Machine-learning estimates, not calculations

monoclinic HfO2, 1NN complex of interstitial O with As occupying one Hf site by ML-HSE06 → binding energy of the neutral pair 1.25 eV
2H-AlN, nearest-neighbor pair of a V_N vacancy and Mn at an Al site by surrogate HSE06 → neutral-state association energy 3.46 eV
theta-Al2O3, Be at an Al site next to C on the O site by ML-HSE06 (remark: shallow levels aren't counted) → -1/-2 charge-state transition energy above the VBM 4.64 eV
monoclinic ZrO2, extra, interstitial N atom beside a Hf atom occupying a Zr site by ML-estimated HSE06 (remark: shallow levels aren't counted) → E(-1/-2) − E_VBM 3.56 eV